Estimated by a model fitted to DFT

Pt2Ge3(001) on top of Ti6Ge5(010) was studied in estimated r²SCAN+rVV10, where its work of separation equals 2.92 J/m².
Pm-3m UO3(110) on R-3m CuAlO2(01-12) was studied in estimated r²SCAN+rVV10, where its work of separation equals 1.15 J/m².
Within estimated r²SCAN+rVV10, Ag2BaSnS4(100) on top of TlInSe2(100) is found to have a work of separation of 0.71 J/m².
Within estimated r²SCAN+rVV10, P6/mmm ZrB2(10-11) on P63/mmc MoS2(0001) (remark: this method failed a lab check: work of separation) is found to have a work of separation of 0.81 J/m².